Surrogate-model predictions for real and hypothetical materials

[ML-r2SCAN meta-GGA] KZr6Se8 (P-3), (10-11) surface: surface energy = 0.65 J/m2